Learned estimates of DFT results

* ordered In₁.₇₅Ga₀.₂₅O₃ in C2/c, substitutional F on the O site (F_O): ML-HSE (remark: further charges may be stable) (+1/0) level relative to the valence band maximum 2.7 eV
* aluminum nitride (0001̄) covered by Zr₂Cu: ML-r²SCAN interfacial energy γ 1.5 J/m^2